| compound | symmetry | system | method | remark | valence band maximum below the vacuum level [eV] |
|---|---|---|---|---|---|
| InGeSe (201̄) | C2/m | - | ML-DFT-r2SCAN | - | 5.22 |
| BaPbCr2O5 | P2 | (031) surface | ML-r2SCAN+U | - | 3.91 |
| RbSr₄O₄F (001) | I4/m | - | ML-DFT-PBEsol | - | 3.12 |
| CaV₂O₆ (201̄) | C2/m | - | ML-DFT-r2SCAN | - | 8.63 |
| BaAgAsO₄ (112) | Cmcm | - | ML-DFT-r2SCAN | - | 5.47 |
| ordered Ba₀.₅Sr₀.₅Fe₂O₄ (110) | Imm2 | - | ML-DFT-r2SCAN | - | 4.59 |
| BiSi₂CN₅ (110) | Cmc2₁ | - | ML-DFT-r2SCAN | - | 5.68 |
| GaTiAsO₆ (110) | P4₂nm | - | ML-r2SCAN+U | - | 8.07 |
| CuAgHgGeTe4 | P-3 | (01-11) surface | ML-DFT-r2SCAN | - | 5.02 |
| Ba3MgTi2O8 | C2/c | (010) surface | ML-DFT-r2SCAN | - | 4.33 |
| orthorhombic BaNb₂O₆ (110) | C222₁ | - | ML-DFT-r2SCAN | - | 6.32 |
| C₉H₈N₄ (001) | P2₁ | - | ML-DFT-r2SCAN | - | 5.71 |
| Ca2Ni3O8 | C2/m | (110) surface | ML-DFT-r2SCAN | - | 5.12 |
| InSiTe₃ (0001) | R3̄ | - | ML-r2SCAN+rVV10 | - | 5.58 |
| Y₂S₃ (011) | Pnma | - | ML-DFT-r2SCAN | - | 5.93 |
| C₁₇H₁₄O₃ (221) | Cmc2₁ | - | ML-r2SCAN+rVV10 | - | 5.37 |
| Zn(OH)₂·H₂O (010) | Cc | - | ML-DFT-r2SCAN | - | 6.43 |
| Hg₂ZnS₂Br₂ (102̄) | P2₁/c | - | ML-r2SCAN+rVV10 | - | 6.57 |
| GaHfBO₅ (010) | P1̄ | - | ML-DFT (LDA) | - | 7.51 |
| CsMg₄P₃ (0001) | R3̄m | - | ML-r2SCAN+rVV10 | - | 1.58 |
| BaEr2NiO5 | Immm | (010) surface | ML-r2SCAN+U+rVV10 | 4f levels left out | 5.62 |
| K₃Ba₂UTe₆ (401̄) | C2/m | - | ML-DFT-r2SCAN | - | 4.21 |
| Cs₃ScBr₆ (101̄1) | R3̄c | - | ML-r2SCAN+rVV10 | - | 5.83 |
| LiBPbO₄ (010) | Cc | - | ML-DFT-r2SCAN | - | 6.75 |